Approximate values from a learned model for materials that may not exist.

La$_{2}$CuAu$_{3}$Al$_{4}$ in P$\bar{4}$m2 was studied in ML-r²SCAN, where its bulk elastic modulus equals 101 GPa.
a film of Cu(111) on La$_{2}$O$_{3}$(0001) was studied in ML-r2SCAN+rVV10 with HSE06 band edges, where its Φ$_{Bn}$ equals 2.28 eV.
Ni$_{3}$Sn$_{4}$ on BeTe(110) was studied in ML-r²SCAN, where its interfacial energy γ equals 0.94 J/m2.
K$_{7}$CaAsTe$_{3}$ in P$\bar{1}$ was studied in ML-HSE06, where its estimated E$_{gap}$ equals 1.70 eV.
KLa(NH$_{2}$)$_{4}$(221) in C2/c was studied in ML-r²SCAN, where its E$_{vac}$ − E$_{VBM}$ equals 4.18 eV.
Y$_{6}$Co$_{2}$Rh in C2/m was studied in ML-r²SCAN, where its formation energy from the elements equals -0.21 eV/atom.
Within ML-r²SCAN, La$_{22}$Y$_{11}$Sn$_{30}$ in P4$_{2}$/mnm is found to have a plasma energy ħω_p of 1.43 eV.
Within ML-r2SCAN+rVV10 with HSE06 band edges, cubic BaO(100)/cubic Na$_{2}$S(111) is found to have a valence band lineup (film measured from the substrate) of 0.36 eV.
NaScSe2 in R-3m was studied in ML-r²SCAN, where its Tr(κ$_{L}$)/3 of the isotopically pure material at room temperature (BTE, r2SCAN functional) equals 4.5 W/m-K.
Within ML-HSE06 + spin-orbit coupling, an Al$_{0.1875}$In$_{0.8125}$As/Ga$_{0.75}$Al$_{0.25}$P heterostructure, strained to GaAs (001) (remark: this method failed a lab check) is found to have a conduction band lineup (second layer measured from the first layer) of 0.34 eV.
Within ML-r²SCAN, BaNi$_{5}$GaP$_{2}$ in P2/c is found to have an estimated E$_{gap}$ of 0.00 eV.
Li$_{6}$ZrO$_{6}$ in C2/m was studied in ML-r²SCAN, where its CBM effective mass equals 1.39 m_0.
BaCaZn2Si2 in P-3m1 was studied in ML-r²SCAN, where its modulus of elasticity in shear equals 41.7 GPa.
Within ML-r2SCAN+rVV10 with HSE06 band edges, tetragonal MgGeP$_{2}$(001)/tetragonal SrZnF$_{4}$(001), coincidence cell 2 is found to have a valence band lineup (film measured from the substrate) of 5.19 eV.
a film of Al(001) on BaO(110) was studied in ML-r2SCAN+rVV10 with HSE06 band edges, where its Φ$_{Bn}$ equals 0.09 eV.
RaPbCaO$_{4}$ in Pmc2$_{1}$ was studied in ML-r²SCAN, where its modulus of elasticity in shear equals 46.5 GPa.